Surrogate-model predictions

Within ML-r²SCAN+rVV10, lanthanum rhodate (110) [Pnma] deposited on tin dioxide (101) [P42/mnm] is found to have a work of separation of 1.97 J/m².

Within ML-r²SCAN+rVV10, yttrium indium oxide (10-10) [P63cm] deposited on cuprous chromite (1-102) [R-3m] is found to have a work of separation of 1.35 J/m².